Task: estimate the ML-DFT-r2SCAN result for the (001) face of Ca6Mg5Ga6Se12S8 (P-1).
Answer: valence band maximum below the vacuum level 5.84 eV

Task: estimate the ML-DFT-HSE06 result for Te0.48Ge0.4Ga0.12 glass (remark: a learned potential made the glass).
Answer: estimated E_g excluding tail states 1.36 eV

Q: What does ML-r2SCAN+U give for Cr2W3OF15 (R-3)?
A: The shear modulus μ is 28.3 GPa.

Task: estimate the ML-r2SCAN+U result for the (0001) face of Ag2NiO2 (P-3m1).
Answer: valence band maximum below the vacuum level 4.88 eV

Task: estimate the ML-DFT-r2SCAN result for the (0001) surface of Y2MgCSe2 (P-3m1).
Answer: valence band maximum below the vacuum level 5.22 eV

Task: estimate the ML-DFT-r2SCAN result for amorphous SiO2/HfO2 with a mixed-oxide dipole layer (75% Ca, 25% Sn) (remark: a learned potential made the glass; this method failed a lab check; the HfO2 is largely crystalline).
Answer: V_th shift -0.691 V

Q: What does ML-DFT-r2SCAN give for amorphous Co66Zr15B19 (remark: a learned potential made the glass)?
A: The per-atom formation energy is -0.10 eV atom⁻¹.

Task: estimate the ML-DFT-r2SCAN result for the (010) surface of LiY4AlSi2 (Pmm2).
Answer: work function φ 2.79 eV

Q: What does ML-DFT-r2SCAN give for Y12Co3Ge4Pd (Imm2)?
A: The plasma frequency is 1.32 eV.

Task: estimate the ML-DFT-r2SCAN result for PrOs2Pd2 (Fddd).
Answer: ΔH_f -0.22 eV atom⁻¹

Q: What does ML-DFT-HSE06 give for ordered La2GdTe0.5Se1.5S (R-3m)?
A: The estimated band gap is 0.00 eV.

Task: estimate the ML-DFT-r2SCAN result for Cu3SnO5 (P2_1).
Answer: shear modulus μ 56 GPa

Task: estimate the ML-r2SCAN+rVV10 result for the bismuth oxybromide monolayer/vanadium ditelluride interface.
Answer: unrelaxed work of adhesion 0.23 J/m2

Q: What does ML-HSE06 on a learned potential's paths give for interstitial Ca (Ca_{i}) diffusion in Ca2MnGe2O7 (P-42_1m) (ion charge: 2, path: the easiest)?
A: The E_m is 0.60 eV.

Q: What does ML-HSEsol give for MnCuGeO4 (P-1)?
A: The ΔH_f is -1.57 eV atom⁻¹.

Task: estimate the ML-DFT-r2SCAN result for Cu2MgCaSe4 (P-42m).
Answer: plasma frequency 2.53 eV

Q: What does ML-DFT-r2SCAN give for TaFe2 (P6/mmm) (remark: without LO-TO splitting)?
A: The maximum zone-center phonon frequency (no LO-TO splitting) is 324 cm-1.

Task: estimate the ML-r2SCAN+rVV10 result for AlS2 (P2_1).
Answer: mean κ_lat at 300 K with no phonon–isotope scattering (r2SCAN phonon BTE) 9.0 W m-1 K-1

Task: estimate the ML-DFT-r2SCAN result for Au and Cu on each other's sites in AuCu4 (Ccce) (charge: 0).
Answer: total energy change on exchanging the positions of two nearby atoms 0.09 eV

Q: What does ML-HSE06 with spin–orbit coupling give for an Al0.75In0.25As/Al0.6875In0.3125As heterostructure, strained to InP (001) (remark: this method failed a lab check)?
A: The valence band offset E_v(first layer) − E_v(second layer) is -0.03 eV.

Q: What does ML-r2SCAN with HSE06's shift give for aluminum hafnium oxynitride glass (Hf/(Al+Hf) = 0.36, N/(N+O) = 0.55) (remark: a learned potential made the glass; this method failed a lab check)?
A: The estimated optical band gap (Tauc) is 3.76 eV.

Q: What does an ML model of the study of adsorption in HSE06+D4 (starting from r2SCAN's structures) give for the (100) face of BaLa2MgO5 (I4/mcm)?
A: The O adsorption energy (HSE06+D4) is 1.56 eV.

Task: estimate the ML-DFT-HSE06 result for Ba-site K in Ba2CaP2 (Cmc2_1) (remark: further charges may be stable).
Answer: charge-state transition level (1+/0) referenced to the VBM 0.06 eV

Task: estimate the ML-DFT-r2SCAN result for a dilute Sb impurity in Au.
Answer: enthalpy of solution from the pure element 0.60 eV

Task: estimate the ML-DFT-r2SCAN result for the (10-11) face of Zn2SiS2 (P3m1).
Answer: valence band maximum below the vacuum level 5.17 eV

Q: What does ML-DFT-r2SCAN give for amorphous SiO2/HfO2 with a mixed-oxide dipole layer (50% Eu, 50% Ti) (remark: a learned potential made the glass; this method failed a lab check; the HfO2 is largely crystalline)?
A: The V_th shift is -0.224 V.

Task: estimate the ML-DFT-r2SCAN result for Tl in the Co matrix (T = 400 K).
Answer: free energy of solute segregation to grain boundaries -0.94 eV

Q: What does ML-DFT-HSE06 give for Li2SbNb4Ru4Ge4 (P-42m)?
A: The ΔH_f is -0.52 eV atom⁻¹.

Q: What does ML-DFT-r2SCAN give for Hf2Ni on Cd2SeTe(001)?
A: The γ_int is -0.08 J/m2.

Task: estimate the ML-DFT-r2SCAN result for the (010) face of ZnSO4 (Cmcm) (from the bulk band edges).
Answer: valence band maximum below the vacuum level 8.78 eV

Q: What does ML-r2SCAN+rVV10 with HSE06 band edges give for monolayer SnSe2 on Au(100) (remark: this method failed a lab check)?
A: The Schottky barrier to the conduction band is 0.03 eV.

Q: What does ML-r2SCAN+rVV10 give for the (001) surface of Sr5As3Cl (I4/mcm) (from the bulk band edges)?
A: The valence band maximum below the vacuum level is 3.54 eV.